{"formula": "cubic Yb6Cu23(110) surface", "sg": "No. 225", "xc": "ML-DFT-LDA", "E_vac − E_F [eV]": 3.9}
{"formula": "amorphous Si-Y-Sr-O (cation ratio Si:Y:Sr = 83:12:5)", "xc": "ML-r²SCAN", "remark": "a learned potential made the glass", "low-frequency dielectric constant": 5.6}
{"formula": "cubic CuRh4GaSe8", "sg": "No. 216", "xc": "ML-r²SCAN", "ΔH_f [eV atom⁻¹]": -0.6}
{"formula": "tetragonal MgAu4Zn3", "sg": "No. 123", "xc": "ML-r²SCAN", "intrinsic resistivity at 300 K [μΩ-cm]": 9}
{"formula": "In0.125Al0.875As/Al0.5625Ga0.4375As on In0.0625Al0.9375As(001)", "xc": "ML-HSE06+SOC", "remark": "this method failed a lab check", "CBO (Al0.5625Ga0.4375As relative to In0.125Al0.875As) [eV]": 0.2}
{"formula": "monoclinic CuFe2HfC2S4F12", "sg": "No. 15", "xc": "ML-r2SCAN+rVV10", "G [GPa]": 15}
{"formula": "cubic TaN(100) deposited on monoclinic LuTaO4(010)", "xc": "ML-r2SCAN+rVV10", "remark": "this method failed a lab check", "work of separation (WoS) [J/m²]": 1.4}
{"formula": "rhombohedral Ru4Fe3Sc", "sg": "No. 166", "xc": "ML-r2SCAN, from the Fermi surface", "directionally averaged Drude plasma energy [eV]": 3.1}
{"formula": "CaRuO4", "sg": "I41/amd", "xc": "ML-r²SCAN", "high-frequency dielectric constant ε_∞": 4.1}
{"formula": "tetragonal Be5SeS4", "sg": "No. 119", "case": "Se interstitial migration, ion charge: 2, path: the easiest", "xc": "ML-HSE06 on a learned potential's paths", "E_m [eV]": 0.5}
{"formula": "amorphous S-Ge-Se-Si (26 at.% Ge, 25 at.% Se and 6 at.% Si, balance S)", "xc": "ML-HSE", "remark": "a learned potential made the glass", "estimated E_g excluding tail states [eV]": 2.7}
{"formula": "orthorhombic TiGa2PdSe6", "sg": "No. 74", "xc": "ML-r2SCAN+rVV10", "G [GPa]": 22}